crystal; space group; case; functional; remark; result
orthorhombic CoCl2·H2Se; Pna21; -; ML-HSE; -; electronic contribution to the dielectric constant 3.55
tetragonal Mg4RbSb2As; P4/mmm; neutral Sb vacancy defect, Sb-rich chemical potentials; ML-r²SCAN+rVV10; -; formation energy E_f 3.28 eV
Zn6Sc5N9; I-4m2; -; ML-HSE; -; predicted band gap 2.11 eV
P42/mnm IrO2(110) on Fm-3m CaSe(100); -; -; ML-r²SCAN+rVV10 with HSE06 band edges; this method failed a lab check; n-type Schottky barrier 1.97 eV